Formula & Space group & Case & Theory & Remark & (+/0) donor level above the valence band [eV] \\
\hline
tetragonal SrZrN$_{2}$ & P4/nmm & $\mathrm{S_{N}}$ center & ML-r2SCAN with HSE06 band edges & further charges may be stable & 2.22 \\
Ba5Se4S & Immm & Mg on Ba's site & ML-r2SCAN+rVV10 with HSE06 band edges & further charges may be stable & 0.13 \\